* LiNbO3-type MgO3Sn, at 300 K: ML-r2SCAN isotopically pure lattice thermal conductivity 18.7 W/(m·K)
* Cd2SbAs (P212121), temperature: 300: ML-r2SCAN average LTC at 300 K excluding isotope scattering, from r2SCAN Boltzmann transport calculations 1.04 W/(m·K)
* potassium sodium gold oxide (KNa2AuO2) (Pnnm): ML-r2SCAN average LTC at 300 K excluding isotope scattering, from r2SCAN Boltzmann transport calculations 2.03 W/(m·K)
* Ge2Hf3IrO18Y3 (P-1): ML-r2SCAN average LTC at 300 K excluding isotope scattering, from r2SCAN Boltzmann transport calculations 3.8 W/(m·K)